{"formula": "MgSTe (Te fraction 0.625)/CdSe heterojunction (substrate: Hg0.625Zn0.375Te(001))", "xc": "ML-HSE06 + spin-orbit coupling", "remark": "this method failed a lab check", "conduction band discontinuity ΔEc (positive if higher in the second layer) [eV]": -1.45}
{"formula": "InAs0.25P0.75/In0.625Al0.25Ga0.125As on GaAs(001)", "xc": "ML-HSE06 + spin-orbit coupling", "remark": "this method failed a lab check", "conduction band discontinuity ΔEc (positive if higher in the second layer) [eV]": 0.07}
{"formula": "Zn0.1875Mg0.8125Se0.625Te0.375/InAs heterojunction (substrate: InAs(110))", "xc": "ML-HSE06 + spin-orbit coupling", "remark": "this method failed a lab check", "conduction band discontinuity ΔEc (positive if higher in the second layer) [eV]": -1.29}
{"formula": "AlP/Al0.375Ga0.625N on GaN(0001)", "xc": "ML-HSE06 + spin-orbit coupling", "remark": "this method failed a lab check", "conduction band discontinuity ΔEc (positive if higher in the second layer) [eV]": 0.53}